Rough figures, taken from calculations and perturbed at random.

Approximate DFT-r2SCAN lowest obtained energy ΔE_min at 4.87 Å defect spacing and charge +2, measured from the closest-pair configuration for Ti on Hf's site next to a vacancy of O in monoclinic HfO2 (P21/c): 0.50 eV.
System: migration of the Sn_Ti–V_Ti pair in hcp titanium; functional: approximate DFT-r2SCAN; binding energy between a solute atom and a vacancy (positive if favourable): 0.17 eV.
With approximate DFT-HSE06, the metastable E_CBM - E(-1/0) for a substitutional Mg impurity at the Zr site next to a substitutional Nb impurity at the Zr site in monoclinic zirconia is about 4.21 eV.
What does approximate DFT-r2SCAN give for the band offset shift (In0.25Ga0.75As − GaAs) of P in place of As at the interface of In0.25Ga0.75As on GaAs(001) (0.78×10¹⁴ per cm²)? about -0.01 eV.
For the GaAs1−xSbx (x = 0.125)–gallium arsenide heterointerface, coherently strained to (110)-oriented GaAs0.875Sb0.125, we find the approximate HSE06+SOC conduction band offset ΔEc (positive if lower in GaAs0.875Sb0.125) to be -0.10 eV.
For reference, the approximate DFT-HSE06 metastable E_CBM - E(+1/+2) for a substitutional Hf impurity at the La site next to a substitutional Zr impurity at the La site in hexagonal lanthanum oxide (No. 164) is 0.73 eV.
Using approximate HSE06 (VASP, unrelaxed), we find that the ΔE_seg (bulk reference) for P substituting for Si in plane 4 (site 3, 4 Si neighbors) at the a-Co0.50Si0.50/Si interface, sample 2 is -0.5 eV.
At the approximate r2SCAN (VASP, relaxed) level, the ΔE_seg (bulk reference) for S in a void of the film (site 3, with 1 Hf and 5 Si as neighbours) at a contact of amorphous Hf0.50Si0.50 on Si, sample 4 is about -2.1 eV.
In the case of Be in place of Ga or In at the interface of In0.5Ga0.5As on InP(001) (1.43×10¹⁴ per cm²), the solute energy within In0.5Ga0.5As referenced to that within InP from approximate DFT-r2SCAN is about -0.3 eV.
What does approximate r2SCAN (VASP, relaxed, force limit: 0.01, spin orbit: False) give for the ΔE_seg (bulk reference) of In substituting for Si in plane 4 (site 1, 4 Si neighbors) at the a-Ti0.50Si0.50/Si interface, sample 11? -1.00 eV.
